ML estimates for known or invented materials (not calculations)

an ML model of a learned potential predicts that amorphous Si62Mg24Y9Ti5 oxynitride with 33% N has a ρ_mass of 3.02 g/cc.
ML-r2SCAN+rVV10 predicts that SrSb4Te5 (No. 12) has a plasma frequency of 2.22 eV.
ML-r2SCAN+rVV10 gives amorphous N45Zr34Sr21 oxynitride with 53% N (remark: a learned potential made the glass) a mass density ρm of 4.44 g/cc.
ML-r2SCAN+rVV10 with HSE06 band edges gives a film of Zn(0001) on Pb-ended PbTiO3(100) (tetragonal perovskite type) an electron barrier height of 1.26 eV.
ML-r2SCAN+rVV10 with HSE06 band edges predicts that CaGa4O7(110) [C2/c]/RuAl2(111) [Fddd] has a valence band discontinuity ΔEv (positive if higher in CaGa4O7) of -4.45 eV.
ML-DFT (r2SCAN) gives Ba3Ta12Ni3Sn4Pt5 (Cm) a plasma frequency of 2.03 eV.
ML-DFT (r2SCAN) gives the La-Ni-Cu compound LaNi2Cu2 (No. 139) a ΔEf of -0.14 eV atom⁻¹.
ML-DFT (r2SCAN) predicts that yttrium nickel germanide (Y2NiGe2) (No. 194) has a G-modulus of 53 GPa.
ML-DFT (r2SCAN) predicts that BeSiN2 (Pna21) has an ε(0) of 8.2.
ML-r2SCAN+rVV10 predicts that the Hf(0001)/InSe monolayer junction has a work per unit area to rigidly separate the interface of 4.65 J/m2.
ML-r2SCAN+rVV10 with HSE06 band edges gives a film of Zn(0001) on GeO2(0001) (quartz structure) an electron barrier height of 0.34 eV.
ML-DFT-PBEsol predicts that the (010) surface plane of lutetium iron carbide (Lu2FeC4) (No. 72) has a surface energy per unit area of 1.34 J/m2.